Surrogate-model predictions

We ran ML-predicted HSE06 on Ru(i) with charge +1 in SiGe, ordered as zinc blende (the real alloy is random) and found that its kinetic barrier to long-range diffusion is 0.92 eV.